A fitted model's guesses for materials that may not exist:

Pb4ZnS5 [Immm], (105) surface plane, from the bulk band edges; ML-r2SCAN meta-GGA; ionisation energy: 4.53 eV
BiOF [P4/nmm], (100) surface, from the bulk band edges; ML-HSE06 hybrid DFT; ionisation energy: 6.24 eV
Ba2Cu(PO4)2 [C2/m], (20-1) surface plane, from the bulk band edges; ML-HSE06 hybrid DFT; ionisation energy: 5.75 eV
Bi2GaZrVO9 [Cm], (001) surface plane, from the bulk band edges; ML-HSE06 hybrid DFT; ionisation energy: 7.59 eV
SrSnSiO5 [C2/c], (10-2) surface plane, from the bulk band edges; ML-r2SCAN meta-GGA; ionisation energy: 7.03 eV
Mg2Ga2Te3S2 [P-3m1], (21-30) surface plane, from the bulk band edges; ML-r2SCAN+rVV10; ionisation energy: 5.34 eV
Ba3Al2N4 [Pnma], (011) surface plane, from the bulk band edges; ML-HSE06 hybrid DFT; ionisation energy: 2.19 eV
K2MgSnSe4 [I-42m], (101) surface plane, from the bulk band edges; ML-HSE06 hybrid DFT; ionisation energy: 5.28 eV
HeB12 [R-3m], (12-32) surface, from the bulk band edges; ML-HSE06 hybrid DFT; ionisation energy: 5.70 eV
Al2Te3 [Fddd], (001) surface, from the bulk band edges; ML-r2SCAN meta-GGA; ionisation energy: 5.37 eV
TlTaWO6 [Ima2], (101) surface plane, from the bulk band edges; ML-HSE06 hybrid DFT; ionisation energy: 7.87 eV
ordered Mg0.25Cd0.75BeSe2 [P21/m], (10-1) surface plane, from the bulk band edges; ML-HSE06 hybrid DFT; ionisation energy: 6.26 eV
K2Na2ZnP2 [R-3m], (10-110) surface plane, from the bulk band edges; ML-HSE06 hybrid DFT; ionisation energy: 2.95 eV
C4H7O2N [P21], (021) surface, from the bulk band edges; ML-HSE06 hybrid DFT; ionisation energy: 7.02 eV
GaRhBr4Cl2 [R-3], (10-14) surface plane, from the bulk band edges; ML-r2SCAN meta-GGA; ionisation energy: 7.11 eV
YCoO(PO4) [P-1], (100) surface, from the bulk band edges; ML-r2SCAN+U; ionisation energy: 6.35 eV
La2O2(O2) [C2/m], (010) surface plane, from the bulk band edges; ML-r2SCAN meta-GGA; ionisation energy: 4.35 eV
ordered BaTe0.2Se0.8 [I4], (130) surface plane, from the bulk band edges; ML-r2SCAN+rVV10; ionisation energy: 4.55 eV
Ba2Fe2GeO7 [P21], (001) surface plane, from the bulk band edges; ML-r2SCAN+U; ionisation energy: 5.66 eV
Mg2ZnO3 [Imm2], (101) surface plane, from the bulk band edges; ML-r2SCAN meta-GGA; ionisation energy: 5.70 eV
V8Ga4Ni6Pb3O32 [P1], (-111) surface plane, from the bulk band edges; ML-HSE06 hybrid DFT; ionisation energy: 6.28 eV
Al4GeO8 [F-43m], (110) surface plane, from the bulk band edges; ML-r2SCAN+rVV10; ionisation energy: 7.62 eV
Cd2ZrF8 [I-42m], (102) surface, from the bulk band edges; ML-HSE06 hybrid DFT; ionisation energy: 10.67 eV
Ho3AlS6 [Cmc21], (010) surface, from the bulk band edges; ML-r2SCAN meta-GGA (remark: 4f levels left out); ionisation energy: 7.23 eV
BeAlPTe [R3m], (11-20) surface plane, from the bulk band edges; ML-HSE06 hybrid DFT; ionisation energy: 5.67 eV
ScAgSeS [R-3m], (10-14) surface plane, from the bulk band edges; ML-HSE06 hybrid DFT; ionisation energy: 5.84 eV
TeSe2 [C2/m], (010) surface plane, from the bulk band edges; ML-HSE06 hybrid DFT; ionisation energy: 5.34 eV
Ag2CoP2O7 [P42/mnm], (100) surface, from the bulk band edges; ML-r2SCAN meta-GGA; ionisation energy: 6.94 eV
Li3LuGa2Ge3O12 [Cm], (010) surface plane, from the bulk band edges; ML-r2SCAN meta-GGA; ionisation energy: 7.37 eV
CsHGe2O5 [Pnma], (001) surface plane, from the bulk band edges; ML-r2SCAN meta-GGA; ionisation energy: 6.02 eV
Ba16CdSn2O21 [P-1], (001) surface, from the bulk band edges; ML-HSE06 hybrid DFT; ionisation energy: 3.80 eV
CaBrF [Pnma], (100) surface, from the bulk band edges; ML-HSE06 hybrid DFT; ionisation energy: 8.03 eV